## amorphous Al0.6Nb0.4O1.9 on 4H-SiC
ML-r2SCAN with hybrid band edges results
remark: a learned potential made the glass; this method failed a lab check
conduction-band edge of the insulator above that of the semiconductor: 0.14 eV

## In-doped Ta at 650 K
ML-r²SCAN results
grain-boundary segregation free energy ΔG_seg: -0.35 eV

## In₀.₁₈₇₅Ga₀.₈₁₂₅As₀.₂₅Sb₀.₇₅/GaSb heterojunction on GaSb(001)
ML-HSE06 + spin-orbit coupling results
remark: this method failed a lab check
valence-band edge of the first layer above that of the second layer: -0.07 eV

## a-Sb₂₁Ge₁₈S₃₃Te₂₈
ML-r2SCAN with HSE06's shift results
remark: a learned potential made the glass; this method failed a lab check
estimated E_Tauc: 1.02 eV